A fitted model's guesses.

compound, symmetry, method, estimated VBM–CBM gap [eV]
Ba2AgScO4, P4/mmm, ML-r2SCAN+rVV10, 2.35
La2Mg2ScAl2O, F-43m, ML-DFT (r2SCAN), 0.00
ordered ScSn0.5Ge0.5, Pm, ML-DFT (r2SCAN), 0.00
ZrTi4VO11, P-1, ML-r2SCAN+U, 0.60